# Values estimated by a neural network for materials that may not exist

When a neutral Au vacancy in AuNiGa [P6<sub>3</sub>/mmc] (gold-rich environment) is calculated with ML-DFT-r2SCAN, the formation energy is 0.29 eV.

When a neutral Ag vacancy in NaAgCO<sub>3</sub> [Pmm2] (silver-rich environment) is calculated with ML-DFT-r2SCAN, the formation energy is 0.61 eV.

When a neutral Se vacancy in TeSeO4 [Cc] (Se-rich) is calculated with ML-DFT-r2SCAN, the formation energy is 4.01 eV.

We ran ML-DFT-r2SCAN on a neutral N vacancy in Ba(OCN)<sub>2</sub> [C2/c] (nitrogen-rich environment) and found that its formation energy is 3.49 eV.